Surrogate-model predictions for real and hypothetical materials (not simulated directly):

Calculations on TiC in contact with InAs(001) with ML-r2SCAN meta-GGA yield an interface energy of 0.86 J/m².

Calculations on As17Ge15Se50Te18 glass with ML-r2SCAN+rVV10 (remark: a learned potential made the glass) yield a formation energy of -0.07 eV/atom.

Calculations on TiSi2(010) [Fddd] deposited on rhombohedral Bi2Te2S(0001) with ML-r2SCAN+rVV10 with HSE06 band edges (remark: this method failed a lab check) yield an electron barrier of -0.73 eV.

Calculations on Mg on the Fe site (Mg_Fe) in FeAsO4 (P3_121) with ML-DD-RSH-CAM (remark: further charges may be stable) yield a transition level above valence band (0/-1) of 2.96 eV.

Calculations on Dy on the Hf site (Dy_Hf) in Na2HfSi2O7 (P-1) with ML-DD-RSH-CAM (remark: further charges may be stable; 4f levels left out) yield a transition level above valence band (0/-1) of 2.61 eV.

With ML-r2SCAN meta-GGA, we obtain for AgMg2GaTe4 (I-42m) (at T = 300 K) an isotopically pure lattice thermal conductivity of 2.89 W/(m K).

With ML-r2SCAN meta-GGA, we obtain for YCu4Ag (F-43m) a bulk modulus of 120 GPa.

With ML-r2SCAN meta-GGA, we obtain for Al2PdZn4 (I4/mmm) a formation energy of -0.20 eV/atom.

Calculations on C19H31ClN2O (P1) with ML-r2SCAN+rVV10 yield a predicted band gap of 4.42 eV.

With ML-r2SCAN with HSE06 band edges, we obtain for Pd2Si in contact with diamond(001) (remark: this method failed a lab check) an electron barrier of 4.54 eV.

With ML-r2SCAN+rVV10 with HSE06 band edges, we obtain for the tetragonal ZnSnAs2(100)/cubic Ho2O3(100) interface (remark: 4f levels left out) a valence offset (film less substrate) of 3.21 eV.

Calculations on Ru2TiAu (Fm-3m) with ML-HSE06 hybrid DFT yield a predicted band gap of 0.00 eV.